Estimates, from a fitted model

<!-- S₆Ta₂Zn ML-estimated band gap: 0.49 electron volts -->

fwiw the ML-estimated bulk modulus K of Al₁₂C₁₅GeZn₂Zr₆ is 162 GPa